These calculated values have been blurred a little, so none is exact.

Approximate r2SCAN+rVV10 puts the work of separation for Fe(110) on baddeleyite-type HfO2(−111) (remark: this method failed a lab check: a work of adhesion's change between two substrates) at 1.41 J/m².
At the approximate r2SCAN+rVV10 level, the work of separation for the Co2FeAl(110) (Fm-3m)/Si(110) (Fd-3m) interface (remark: this method failed a lab check: work of separation) is about 3.27 J/m².
For reference, the approximate r2SCAN+rVV10 work of separation for the Nd2O2Te(101) (I4/mmm)/Pb3O4(110) (Pbam) interface is 0.78 J/m².
Property: work of separation; system: the TaB2(10-11) (P6/mmm)/Zn2SiO4(21-31) (R-3) interface (remark: this method failed a lab check: work of separation); approximate r2SCAN+rVV10 value: about 1.3 J/m².
With approximate r2SCAN+rVV10, the work of separation for P63/mmc ZrNi3(0001) on P-3m1 HfTe2(0001) is about 1.12 J/m².
[approximate r2SCAN+rVV10] The work of separation for the Nb3Se4(10-10) (P6_3/m)/Pt2Si(101) (I4/mmm) interface is 1.54 J/m².
In the approximate r2SCAN+rVV10 description of the PaN(100) (Fm-3m)/AlF3(01-12) (R-3c) interface (remark: this method failed a lab check: work of separation), the work of separation is 1.16 J/m².
Method: approximate r2SCAN+rVV10; property: work of separation; structure: P4/nmm LaSF(001) on Ia-3 Lu2O3(110); value: about 0.8 J/m².
The entry for the NdSe(100) (Fm-3m)/FeB(110) (Pnma) interface records the approximate r2SCAN+rVV10 work of separation as about 2.16 J/m².
The table lists the approximate r2SCAN+rVV10 work of separation for the CaI2(0001) (P-3m1)/Bi2Te3(0001) (R-3m) interface as about 0.3 J/m².
The approximate r2SCAN+rVV10 work of separation for the AlAs(100) (F-43m)/SrBi2Ta2O9(100) (Cmc2_1) interface is 2.73 J/m².
The approximate r2SCAN+rVV10 result for the work of separation of the GeSb2Te4(0001) (R-3m)/GeTe(111) (Fm-3m) interface is 0.51 J/m².
The entry for P4/mbm Mo3B2(100) on Pm-3m MgAu(110) records the approximate r2SCAN+rVV10 work of separation as about 3.0 J/m².
We report the approximate r2SCAN+rVV10 work of separation for the CuAl2(101) (I4/mcm)/SnS(100) (Pnma) interface (remark: this method failed a lab check: work of separation) as 0.86 J/m².
The approximate r2SCAN+rVV10 work of separation for Pt(111) on YF3(001) (β-YF3 structure) (remark: this method failed a lab check: a work of adhesion's change between two substrates) is about 0.87 J/m².
Checked the approximate r2SCAN+rVV10 work of separation for Rh(001) on HfO2(101) (tetragonal zirconia structure) (remark: this method failed a lab check: a work of adhesion's change between two substrates) and got 1.9 J/m².
Approximate r2SCAN+rVV10 puts the work of separation for Ga(010) on Ta-terminated ε-TaN-type TaN(0001) at 4.0 J/m².
